compound	space group	method	hole mass [m_e]
Er2MnGe4O12	#67	ML-r2SCAN+U	16.8
Mn4Sb2O9	#158	ML-r2SCAN+U	6.2
CuHg2InS4	#5	ML-DFT-r2SCAN	0.90
SrCuSbSeS2	#31	ML-r2SCAN+rVV10	2.00
C14H15NO2	P-1	ML-DFT-r2SCAN	9.3
Tl2TeCl5F	#107	ML-r2SCAN+rVV10	1.58
Y3ScSe6	#148	ML-r2SCAN+rVV10	0.82
Ba2Pb2YCu3O8	P-1	ML-DFT-r2SCAN	0.90
BaTaNbO6	#147	ML-DFT-r2SCAN	2.38
La3FeAl2O9	#165	ML-r2SCAN+rVV10	3.00
Cs2CdPH	#11	ML-r2SCAN+rVV10	2.23
Dy3PtGa5O14	P321	ML-DFT-r2SCAN	5.8
Zr3Cu2PdF18	#5	ML-DFT-r2SCAN	16.4
SrRh4S8	#15	ML-DFT-r2SCAN	2.19
MgPtNpO6	#163	ML-DFT-r2SCAN	5.5
K2EuWO4(VO4)	Ibca	ML-DFT-r2SCAN	17.4